Within ML-r²SCANh, La2BN3 (space group #63) is found to have a static dielectric constant of 29.9. a film of PdF4(110) on SrZn2P2(0001), coincidence cell 2 was studied in ML-r²SCAN+rVV10 with HSE06 band edges, where its valence offset (film less substrate) equals -1.69 eV.